Estimated by a model fitted to DFT

[ML-predicted r2SCAN+rVV10] GaSe(0001) [P6₃/mmc] with a ZrGe(110) [Pnma] overlayer (remark: this method failed a lab check: work of separation): work of separation = 0.5 J m⁻²
[ML-predicted r2SCAN+rVV10] Ag(001)/Si-terminated La₂SiO₅(010) stack (remark: this method failed a lab check: a work of adhesion's change between two substrates): work of separation = 0.7 J m⁻²
[ML-predicted r2SCAN+rVV10] P6/mmm CoSn(0001) on Fd-3m C(111) (remark: this method failed a lab check: work of separation): work of separation = 5 J m⁻²
[ML-predicted r2SCAN+rVV10] MgCN₂(011̄2) [R3̄m] with a HfC(100) [Fm3̄m] overlayer (remark: this method failed a lab check: work of separation): work of separation = 1.2 J m⁻²
[ML-predicted r2SCAN+rVV10] P63/mmc Zn(0001) on P-1 Fe3Al2Si3(001) (remark: this method failed a lab check: work of separation): work of separation = 2.5 J m⁻²
[ML-predicted r2SCAN+rVV10] V₆Si₅(011) [Ibam] with a W₂C(101) [Pbcn] overlayer: work of separation = 4.7 J m⁻²
[ML-predicted r2SCAN+rVV10] Fe(110)/ε-TaN-structured TaN(101̄1) stack (remark: this method has passed no lab check, and failed one on pairs that react): work of separation = 3.7 J m⁻²
[ML-predicted r2SCAN+rVV10] Na₂O(110) [Fm3̄m] with a SrNb₂O₆(010) [P2₁/c] overlayer: work of separation = 1.4 J m⁻²
[ML-predicted r2SCAN+rVV10] Fm-3m Th(110) on C2/m As2Te3(001) (remark: this method failed a lab check: work of separation): work of separation = 3.4 J m⁻²
[ML-predicted r2SCAN+rVV10] ScCl₃(0001) [R3̄] with an In(101) [I4/mmm] overlayer (remark: this method failed a lab check: work of separation): work of separation = 0.2 J m⁻²
[ML-predicted r2SCAN+rVV10] Fe₃C(110) [Pnma] with a PrMg(100) [Pm3̄m] overlayer: work of separation = 2.8 J m⁻²
[ML-predicted r2SCAN+rVV10] CuPN₂(101) [I4̄2d] with a ScPd₃(100) [Pm3̄m] overlayer (remark: this method failed a lab check: work of separation): work of separation = 3.2 J m⁻²
[ML-predicted r2SCAN+rVV10] SrMg₂N₂(101̄1) [P3̄m1] with a PbO(100) [Pbcm] overlayer: work of separation = 0.5 J m⁻²
[ML-predicted r2SCAN+rVV10] MgB₄(001) [Pnma] with a PdGe(111) [Pnma] overlayer (remark: this method failed a lab check: work of separation): work of separation = 2.7 J m⁻²
[ML-predicted r2SCAN+rVV10] SnO₂(110) [P4₂/mnm] with a TaAs(103) [I4₁md] overlayer (remark: this method failed a lab check: work of separation): work of separation = 1 J m⁻²
[ML-predicted r2SCAN+rVV10] Ti(0001) [P6₃/mmc] with a HfRu(100) [Pm3̄m] overlayer: work of separation = 5.4 J m⁻²
[ML-predicted r2SCAN+rVV10] Fm-3m Al(100) on I4/mmm La2BiO2(101): work of separation = 1.2 J m⁻²
[ML-predicted r2SCAN+rVV10] AgGaSe₂(101) [I4̄2d] with a Mo₂N(001) [I4₁/amd] overlayer (remark: this method failed a lab check: work of separation): work of separation = 1.8 J m⁻²
[ML-predicted r2SCAN+rVV10] NaYS₂(101̄4) [R3̄m] with a SiO₂(001) [I4̄2d] overlayer: work of separation = 1.2 J m⁻²
[ML-predicted r2SCAN+rVV10] LaPt₂(100) [Fd3̄m] with a Ni₃Sn₄(001) [C2/m] overlayer: work of separation = 2.5 J m⁻²
[ML-predicted r2SCAN+rVV10] La(111)/brookite-structured TiO₂(110) stack (remark: this method failed a lab check: a work of adhesion's change between two substrates): work of separation = 2.4 J m⁻²
[ML-predicted r2SCAN+rVV10] Pm-3m Ni3Ge(110) on Pm-3m PdCu3(110): work of separation = 4.7 J m⁻²
[ML-predicted r2SCAN+rVV10] Fm-3m CoO(100) on P4/nmm CaHCl(001): work of separation = 0.4 J m⁻²
[ML-predicted r2SCAN+rVV10] HgCdTe₂(100) [P4̄m2] [zincblende (110)] with a Mo₃B₂(100) [P4/mbm] overlayer (remark: this method failed a lab check: work of separation): work of separation = 1.9 J m⁻²